ML-DFT (r2SCAN) gives GdCrC2 (space group Pnma) a largest magnetic moment from the spin density integrated over an atomic sphere of 6.99 Bohr magnetons.
ML-DFT (r2SCAN) gives orthorhombic PdMo$_3$Ti$_4$ (space group Pmmm, orthorhombic) a largest magnetic moment from the spin density integrated over an atomic sphere of 0.41 Bohr magnetons.
ML-r²SCAN+U predicts that hexagonal CuNpO$_5$C (space group P6$_3$/mmc, hexagonal) has a largest magnetic moment from the spin density integrated over an atomic sphere of 2.12 Bohr magnetons.
ML-r²SCAN+U predicts that cubic UFr$_2$I$_6$ (space group Fm$\bar{3}$m, cubic) has a largest magnetic moment from the spin density integrated over an atomic sphere of 2.15 Bohr magnetons.